LiInAl4S8 (R3m), at 300 kelvin / ML-r²SCAN / coherence contribution to lattice thermal conductivity in percent 7.2
O6Ru5Ge (Immm) / ML-r²SCAN / reflectance (λ = 450 nm) 44.7 %
C22H15Br2O6P (P1) / ML-r2SCAN+rVV10 / universal anisotropy index (5G_V/G_R + K_V/K_R − 6) 3.2
ZrSiTe4 (Cmc21) / ML-r2SCAN+rVV10 and r2SCAN / largest squared electromechanical coupling factor for thickness-shear vibration 1.9 %
Sr2Zn3In8Ga6Ir7 (Pmc21) / ML-r²SCAN / bare Drude plasma energy 3.06 eV
cubic ThN(100) deposited on cubic BAs(111)B / ML-r2SCAN+rVV10 / interfacial dipole shift -3.01 eV
hcp Er(10-11) deposited on cubic SrTiO3(110) / ML-r2SCAN+rVV10 / interfacial dipole shift -0.59 eV
Os(0001) on TeO2(101) (paratellurite structure) / ML-r2SCAN+rVV10 (remark: this method failed a lab check) / W_adh (upper limit 2 × metal surface energy) 1.26 J m⁻²
Sr2TiO4 (distrontium titanate) (Pbam) / ML-r2SCANh / predicted electronic band gap E_g with SOC included 3.95 eV
PtZnGa (P42/mmc) / ML-r²SCAN / interband imaginary permittivity ε″ at 0.75 eV 40.9
BaV2F6 (P21/m) / ML-r2SCAN shifted to the HSE06 gap / refractive index in the long-wavelength limit 1.554
AuNiSbS3 (P212121), V_Au defect / ML-r2SCAN with HSE06 band edges (remark: further charges may be stable) / (0/−1) level's depth below the conduction band minimum 1.32 eV
CaY4Se5 (R-3m) / ML-r2SCAN+rVV10 / reflectance at the dip 4.2 %
LaNbO4 (I41/a) / ML-r²SCAN / m_e* (∥ ab) 2.74 m0
In0.9375Al0.0625As0.875Sb0.125/Hg0.0625Cd0.5625Mg0.375Se on GaSb(001) / ML-HSE06+SOC / predicted bandgap of Hg0.0625Cd0.5625Mg0.375Se 1.88 eV
CrMn2Zn (P4/mmm) / ML-r²SCAN / interband imaginary permittivity ε″ at 1 eV 20.7
Ni5SiO7 (R3m) / ML-r2SCAN+U / phonon free energy F_ph(100 K) 71.6 meV per atom
C20H28PtTe6 (P-1) / ML-r2SCAN+rVV10 shifted to the HSE06 gap / birefringence (λ = 589 nm) 1.05
ReTcO6F2 (R3) / ML-HSE / predicted direct gap E_g^dir 4.28 eV
Mg2AlGa7 (P2/m) / ML-r²SCAN / interband imaginary permittivity ε″ at 5 eV 2.56
B2Se3 (diboron triselenide) (P21/c) / ML-r2SCAN+rVV10 / largest phonon DOS gap 261 cm^-1
Np5Ir8Br3 (C2/m) / ML-r2SCAN+rVV10 / D(E_F) with spin-orbit interaction 0.522 per eV per atom
La6Mn2InNi12O9 (Pm) / ML-r²SCAN / L* 70.1
HoSnF7 (Pmm2) / ML-r²SCAN / density 5.35 g/cm^3
Y2GaSi4Pd (P4/mmm) / ML-r²SCAN / L* 79.1
fcc Pt(100)/SnSe(010) (Cmcm) / ML-r2SCAN+rVV10 with HSE06 band edges (remark: this method failed a lab check) / p-type barrier height 0.29 eV
BaY2Ga (Fm-3) / ML-r²SCAN / interband imaginary permittivity ε″ at 3 eV 10.1
Sc3In4Ag4Pd8 (P-62m) / ML-r²SCAN / LSPR quality factor −ε′/ε″ (λ = 633 nm) 0.31
Sr2Ca2Zn7Ga2Ag7 (P4mm) / ML-r²SCAN / average sound velocity 1.78 km/s
Y4N2Te3 (C2/m) / ML-HSE / α_e 37.9 Å³ per formula unit
AcZn2Au2IClF15 (R3m) / ML-r2SCAN+rVV10 and r2SCAN / highest infrared intensity among the vibrational modes 1391 km/mol
NiZr2Se6 (C2/m) / ML-r2SCAN+rVV10 / absorption cross section per unit volume of a small sphere in water from 700 to 1350 nm 6.21 μm²/μm³